Approximate values: calculated results with some random noise added.

Estimated migration energy in the (0 0 1) plane for interstitial S (Sᵢ) diffusion in tetragonal SnO (stannous oxide) (#129, tetragonal, neutral) (approximate hybrid DFT (HSE06)): 1.28 eV.
For the 3D migration energy barrier Em for interstitial Mn (Mnᵢ) diffusion in cubic SiGe (#216, ordered zinc-blende, neutral, unpaired electrons: 3), the approximate DFT (r2SCAN) value is about 0.91 eV.
For In0.375Al0.5Ga0.125P/In0.5Ga0.5P on In0.5Ga0.5P(001), we find the approximate HSE06+SOC hole barrier from In₀.₃₇₅Al₀.₅Ga₀.₁₂₅P into In₀.₅Ga₀.₅P to be -0.08 eV.
Note on the Ga_Sn–Zn_Sn center in cassiterite (stannic oxide) (remark: the host may rearrange around Ga_Sn–Zn_Sn(-1)): pairing energy (energy released on pairing) for Ga_Sn′ + Zn_Sn× → (Ga_Sn–Zn_Sn)′ with approximate hybrid DFT (HSE06) is 0.78 eV.
What does approximate DFT (r2SCAN) give for the ΔG_seg (bulk → GB) of As-doped Pt at 700 K? -0.64 eV.
Within the approximate DFT (r2SCAN) approximation, the W_sep (unrelaxed) for a crystalline Re₃Mo gate electrode on a-HfO₂, interfacial oxygen 7 nm⁻² (remark: a learned potential made the glass) takes the value 2.6 J m⁻².
The segregation energy from bulk AlAs obtained with approximate DFT (r2SCAN) for interfacial B occupying Al or Ga lattice sites in the AlAs/GaAs(001) heterostructure (1.56×10¹⁴ per cm²) is -0.22 eV.
Checked the approximate hybrid DFT (HSE06) pairing energy (energy released on pairing) for neutral pair from neutral constituents for Al on Zr's site next to Si on Zr's site in monoclinic ZrO2 (P21/c) and got 0.5 eV.
Entry for the C_Si–P_Si center in 4H-carborundum: approximate hybrid DFT (HSE06) pairing energy (energy released on pairing) for neutral pair from neutral constituents = -0.85 eV.
In the case of the Mg_Al–Zn_Al center in AlN (aluminium nitride), the (0/1−) level's depth below the conduction band minimum from approximate hybrid DFT (HSE06) is about 4.84 eV.
For diffusion of Hf-site Ta via Hf vacancies in orthorhombic HfO₂ (hafnium dioxide) (#29, polar orthorhombic, -3 charge state), the upper limit on E_mig for (0 1 0) in-plane diffusion at the approximate DFT (r2SCAN) level of theory is 3.0 eV.
What does approximate HSE06+SOC give for the electron barrier from In₀.₁₂₅Al₀.₈₇₅As₀.₃₇₅P₀.₆₂₅ into In₀.₃₁₂₅Al₀.₆₈₇₅P of In0.125Al0.875As0.375P0.625/In0.3125Al0.6875P on GaAs(001)? about -0.29 eV.
What does approximate LDA (Quantum ESPRESSO, on a learned potential's structure, mesh ang: 48) give for the average segregation energy per defect of the Σ11(113) Cu GB in a 2-fold simulation cell with solute C inserted into interstitial void 1? -1.30 eV.
Next is P substituting for Si in plane 1 (site 1, 4 Si neighbors) at the a-Pt₀.₅₀Si₀.₅₀/Si interface, sample 1, where approximate HSE06 (VASP, unrelaxed) puts the ΦBn shift at -0.50 eV.
Property: migration barrier along [1 0 0]; system: interstitial W (Wᵢ) diffusion in orthorhombic HfO₂ (hafnium dioxide) (#29, polar orthorhombic, +2 charge state); approximate DFT (r2SCAN) value: 3.09 eV.
The value we adopt for the approximate hybrid DFT (HSE06) segregation energy from bulk GaAs of Mn in place of Ga or In at the interface of In0.5Ga0.5P on GaAs(001) (1.56×10¹⁴ per cm²) is -0.2 eV.
With approximate r2SCAN+rVV10 with HSE06 band edges, the electron barrier from PtS into SrCaSn for Pnma SrCaSn(101) deposited on P4₂/mmc PtS(110) is 0.37 eV.
With the approximate r2SCAN with HSE06 band edges functional, the p-type Schottky barrier height for a crystalline Ti₃WC₄ gate electrode on a-Al₂O₃ (remark: a learned potential made the glass; doubtful) works out to 4.11 eV.
